Machine-learning estimates, not calculations

Crystal, Space group, System, Method, Result
tungstenite (WS₂), No. 194, complex of Ti incorporated on the W sublattice and Ga incorporated on the S sublattice, ML-DFT-HSE06, "association energy (Ga_S⁰ + Ti_W¹⁻ → (Ga_S–Ti_W)¹⁻, isolated defects minus complex) 0.88 eV"
wurtzite ZnO, -, complex of a Zn vacancy and Fe incorporated on the Zn sublattice, surrogate DFT-HSE06, "association energy (Fe_Zn¹⁺ + V_Zn²⁻ → (Fe_Zn–V_Zn)¹⁻, isolated defects minus complex) 1.18 eV"